Calculated results with some random noise added

## alpha-quartz SiO2 (P3221), Zr at a Si site beside a Sn atom occupying a Si site
approximate HSE06 results
remark: the host may rearrange around Sn_Si–Zr_Si(-1)
stabilization energy of the pair in Sn_Si(-1) + Zr_Si(0) → Sn_Si–Zr_Si(-1): -0.12 eV

## bixbyite In2O3, C-on-O substitution next to substitutional Zr on the In site
approximate HSE06 results
remark: the host may rearrange around C_O–Zr_In(+5); C_O–Zr_In(+5) may not be converged; the host may rearrange around C_O(+4)
binding energy (positive if they attract) (C_O(+4) + Zr_In(+1) → C_O–Zr_In(+5)): -1.69 eV

## baddeleyite (ZrO2), Al on Zr's site next to a vacancy of O
approximate HSE06 results
complex binding energy for total charge +2: 1.01 eV

## diamond-cubic Ge (Fd-3m), F atom at an interstitial site beside S replacing a Ge atom
approximate HSE06 results
binding energy (positive if they attract) (Fermi level at mid-gap): 0.95 eV

## β-Si3N4, Ge_Si-O_i complex
approximate HSE06 results
remark: the host may rearrange around Ge_Si–O_i(-2); the host may rearrange around O_i(-2)
binding energy (positive if they attract) (Ge_Si(0) + O_i(-2) → Ge_Si–O_i(-2)): 0.32 eV

## α-Al2O3, complex of a C_O substitution and Mg on the Al site
approximate HSE06 results
binding energy of the 0 complex: 0.66 eV

## wurtzite GaN (P63mc), silicon atom occupying a gallium site paired with zinc on the gallium site
approximate HSE06 results
binding energy evaluated at the valence band's top: 0.33 eV

## zinc-blende SiGe (F-43m), C on Si's site next to P on Si's site, an ordered alloy
approximate HSE06 results
remark: C_Si–P_Si(+1) can rearrange into a lower defect; C_Si(0) can rearrange into a lower defect; P_Si(+1) can rearrange into a lower defect
binding energy, neutral complex from neutral partners: 0.18 eV

## β-Ga2O3, first-neighbour pair formed by the C-on-O substitution and Li at a site normally held by Ga
approximate HSE06 results
remark: C_O–Li_Ga(0) has rearranged away from the named sites
binding energy of the neutral pair: 3.84 eV

## wurtzite AlN (P63mc), S replacing a N atom beside substitutional Ge on the Al sublattice
approximate HSE06 results
binding energy of the neutral pair: 1.71 eV

## ferroelectric orthorhombic HfO2, F_O substitution paired with substitutional Ti on the Hf sublattice
approximate HSE06 results
E_B (neutral): 2.68 eV

## zinc-blende GaAs, N on the As sublattice and a single Se atom replacing As side by side
approximate HSE06 results
equilibrium binding energy at mid-gap: 0.35 eV

## zinc-blende ZnTe, vacancy on the Te sublattice directly beside Cl substituting for Te
approximate HSE06 results
remark: v_Te can rearrange into a lower defect
binding energy (attraction positive) for Cl_Te(+1) + v_Te(+2) → Cl_Te–v_Te(+3): -0.76 eV

## In0.5Ga0.5As, with In and Ga in alternate (001) planes (the real alloy is mostly random), H at an interstitial site directly beside substitutional Be on the Ga site
approximate HSE06 results
charge-conserving binding energy for Be_Ga(-1) + H_i(+1) → Be_Ga–H_i(0): 0.74 eV

## 2H-WSe2, vacant Se site immediately neighbouring substitutional O on the Se site
approximate HSE06 results
binding energy (positive if they attract) (O_Se(0) + v_Se(-1) → O_Se–v_Se(-1)): -0.15 eV

## hafnon, HfSiO4, substitutional P on the Si site directly beside B substituting for Si
approximate HSE06 results
energy released by the reaction B_Si(-1) + P_Si(-1) → B_Si–P_Si(-2): -0.18 eV